Surrogate-model predictions

compound & theory & remark & work of separation W$_{sep}$ [J/m2] \\
\hline
YB$_{6}$(111)/MnGa(001) & surrogate r2SCAN+rVV10 & - & 2.81 \\
MoGe$_{2}$(100)/NbPd$_{3}$(001) & surrogate r2SCAN+rVV10 & - & 3.66 \\
Pm-3m HfRu(100) on I4/mmm Pt2Si(100) & surrogate r2SCAN+rVV10 & - & 4.45 \\
ZrNi$_{3}$(0001)/Ti$_{2}$GaC(0001) & surrogate r2SCAN+rVV10 & - & 4.56 \\
CaAg(010)/Pt$_{3}$Ge$_{2}$(101) & surrogate r2SCAN+rVV10 & - & 2.31 \\
MgAg(100)/PbSe(100) & surrogate r2SCAN+rVV10 & this method failed a lab check: work of separation & 0.99 \\
SrNbO$_{3}$(100)/CdTe(110) & surrogate r2SCAN+rVV10 & this method failed a lab check: work of separation & 1.07 \\
Fd-3m LiZn(100) on Pm-3m HoTl(100) & surrogate r2SCAN+rVV10 & - & 1.87 \\
Ta$_{2}$N(10$\bar{1}$0)/CaMg$_{2}$Bi$_{2}$(0001) & surrogate r2SCAN+rVV10 & this method failed a lab check: work of separation & 1.99 \\
ThSe(100)/Ca$_{4}$Al$_{6}$O$_{13}$(100) & surrogate r2SCAN+rVV10 & this method failed a lab check: work of separation & 1.33 \\
Cd(0001)/BaAg$_{5}$(0001) & surrogate r2SCAN+rVV10 & - & 1.61 \\
interface between Ir(111) and orthorhombic perovskite-structured LaScO$_{3}$(100) & surrogate r2SCAN+rVV10 & this method failed a lab check: a work of adhesion's change between two substrates & 1.62 \\
LaLuO$_{3}$(001)/Ba$_{2}$MgWO$_{6}$(110) & surrogate r2SCAN+rVV10 & - & 1.61 \\
Ir(001) on TiSi(001) (FeB structure) & surrogate r2SCAN+rVV10 & this method has passed no lab check, and failed one on pairs that react & 4.86 \\
ScPd$_{3}$(110)/Nb$_{3}$S$_{4}$(10$\bar{1}$0) & surrogate r2SCAN+rVV10 & - & 2.03 \\
CoSi(111)/MgB$_{2}$(10$\bar{1}$0) & surrogate r2SCAN+rVV10 & - & 4.32 \\